These calculated values have been blurred a little, so none is exact.

The short answer is that the approximate DFT (r2SCAN) GB segregation energy at the energetically preferred site for magnesium in hexagonal close-packed cobalt at 800 K is -0.39 eV.
At the approximate DFT (r2SCAN) level, the GB segregation energy at the energetically preferred site for oxygen in tantalum at 400 K is about -1.4 eV.
Approximate DFT (r2SCAN) predicts the GB segregation energy at the energetically preferred site for hydrogen in gold at 500 K to be about -0.13 eV.
The approximate DFT (r2SCAN) GB segregation energy at the energetically preferred site for phosphorus in copper at 500 K is -0.7 eV.
As for titanium in tungsten at 800 K, the GB segregation energy at the energetically preferred site with approximate DFT (r2SCAN) comes out at -0.14 eV.
In approximate DFT (r2SCAN), the GB segregation energy at the energetically preferred site associated with molybdenum in silver at 850 K is 0.1 eV.
